Crystal	Space group	Case	Method	Remark	Result
RaMg2Al6O12	P-6, No. 174	-	ML-r2SCAN	-	average electron effective mass 0.44 mₑ
Ru3Sb/a-ZrO2 stack	-	-	ML-r2SCAN	a learned potential made the glass	work of adhesion W_ad for rigid separation 0.55 J/m2
Al9V3Si2O25	C222_1, No. 20	-	ML-r2SCAN	without LO-TO splitting	maximum zone-center phonon frequency (no LO-TO splitting) 1102 1/cm
BaSrHf2Bi4O12	R-3	(0001) surface	ML-r2SCAN	-	E_vac − E_VBM 4.14 eV
CaPtCl6	C2/c, No. 15	-	ML-r²SCAN+U+rVV10	-	estimated electronic band gap 2.28 eV
Ti4H3Rh2	P-62c, No. 190	-	ML-PBEsol	-	E_f -0.57 eV atom⁻¹
Zn0.125Cd0.875S0.875Te0.125/In0.25Al0.75P on GaP(001)	-	-	ML-HSE06+SOC	this method failed a lab check	hole barrier from Zn0.125Cd0.875S0.875Te0.125 into In0.25Al0.75P -0.02 eV
ZnCdGe3As5P	R-3, No. 148	-	ML-r²SCAN+rVV10	-	bulk modulus B_0 58 GPa
amorphous boron sodium silicon oxide (Na/(B+Na+Si) = 0.18, Si/(B+Na+Si) = 0.15)	-	-	ML-r²SCAN+rVV10	a learned potential made the glass	formation energy -2.58 eV atom⁻¹
(100) Cs3LaP2S8 surface	P2_1, No. 4	-	ML-r²SCAN+rVV10	-	E_vac − E_VBM 4.58 eV
Ti2Pb3	Cmce	Pb and Ti on each other's sites, charge: 0	ML-r2SCAN	-	site-exchange energy for two neighboring atoms 1.74 eV
CoPt on Si(111), with interfacial P	-	-	ML-r2SCAN	-	specific interface energy γ_i -1.19 J/m2
R-3m Sr3P2O8(0001) on P-3m1 Pr2O3(0001)	-	-	ML-r²SCAN+rVV10 with HSE06 band edges	4f levels left out	hole barrier from Sr3P2O8 into Pr2O3 -0.64 eV
Ag3Zn2F7	Imma, No. 74	-	ML-r2SCAN	-	shear modulus G 16.6 GPa
film of TbTe(100) [Fm-3m] on BeS(110) [F-43m]	-	-	ML-r²SCAN+rVV10	this method failed a lab check	work per unit area to separate the interface into two free surfaces 0.39 J/m2
a-S-Te-As-Se (38 at.% Te, 19 at.% As and 4 at.% Se, balance S)	-	-	an ML model of a learned potential	-	specific mass 4.25 g/cm3